Calculated results with some random noise added

{"formula": "HfO2", "sg": "Pca21", "case": "interstitial C atoms [+4], polar orthorhombic", "xc": "approximate r2SCAN", "rate-limiting migration barrier (along [0 0 1]) [eV]": 0.78}